ML-DFT-HSE06 predicts that the (010) surface of arsenic trisulfide (As2S3) (C2/m) (from the bulk band edges) has an IP of 5.85 eV.